Rough figures, taken from calculations and perturbed at random.

Approximate hybrid DFT (HSE06) predicts the binding energy (positive if they attract) (N_O(+4) + v_Ga(0) → N_O–v_Ga(+4)) for N on O's site next to a vacancy of Ga in InGaZnO4 (P2/m, an ordered alloy) (remark: the host may rearrange around N_O–v_Ga(+4); N_O–v_Ga(+4) may not be converged; N_O(+4) may not be converged; the host may rearrange around v_Ga(0); v_Ga can rearrange into a lower defect) to be about 5.7 eV.
Approximate HSE06+SOC predicts the electron barrier from the first layer into the second for Al0.875Ga0.125N/Al0.0625Ga0.9375N on GaN(0001) to be about -0.8 eV.
Using approximate hybrid DFT (HSE06), we find that the binding energy (positive if they attract) (Ga_Zr(0) + F_i(0) → Ga_Zr–F_i(0)) for a pair made of Zr-site Ga and an interstitial F atom in monoclinic zirconium(IV) oxide (P2_1/c, no. 14) (remark: the host may rearrange around F_i(0); F_i can rearrange into a lower defect) is 2.49 eV.
For the Si/SiGe (Ge fraction 0.125) interface, pseudomorphic on Si(110), we find the approximate HSE06+SOC electron barrier from the first layer into the second to be 0.1 eV.
In the case of vacancy-mediated Au diffusion on the Ti sublattice in hcp titanium, the vacancy formation energy from approximate DFT (r2SCAN) is about 2.56 eV.
With exchange and correlation described by approximate hybrid DFT (HSE06), the segregation energy (from the interior of Si0.25Ge0.75) for H as an interstitial at the interface of Ge on Si0.25Ge0.75(001) (1.59×10¹⁴ per cm²) (remark: the alloy is an ordered stand-in) is about 0.2 eV.
Evaluating the transition level above valence band (+2/0) for a pair made of O-site F and Ga-site Si in beta-gallium sesquioxide (C2/m, no. 12) (remark: F_O–Si_Ga(0) has rearranged away from the named sites; at or just beyond a band edge in HSE06) with approximate hybrid DFT (HSE06) gives about 4.15 eV.
This section concerns a bilayer with phosphorene on top of PtSe2, whose electron barrier from the lower sheet into the upper in approximate r²SCAN+rVV10 with HSE06 band edges is about 0.28 eV.
